Estimates from a network trained on simulations for real and hypothetical materials (not calculations)

## cubic aluminum phosphide (111)A/rhombohedral Ba$_3$Nb$_2$O$_8$(01$\bar{1}$2) heterojunction
ML-r²SCAN+rVV10 with HSE06 band edges results
barrier height for holes going from AlP to Ba$_3$Nb$_2$O$_8$: 3.20 eV